ML estimates for materials that may not exist.

When the monoclinic CsRhP₂O₇(110) surface [P2₁/c, No. 14] is calculated with ML-DFT-r2SCAN, the adsorption energy of CO by r2SCAN is -2.3 eV.
We ran ML-RPBE on the hexagonal In₂GeSe(101̄0) surface [P6₃/mmc, No. 194] and found that its adsorption energy of CO by RPBE is -0.1 eV.